{"compound": "Na2SbI5", "space_group": "P-1, no. 2", "method": "ML-DFT-r2SCAN", "electronic permittivity by r2SCAN": 4.83}
{"compound": "amorphous aluminum yttrium oxide (Al0.59Y0.41O1.5)", "method": "ML-r2SCAN+rVV10", "remark": "a learned potential made the glass", "density [g/cm³]": 4.07}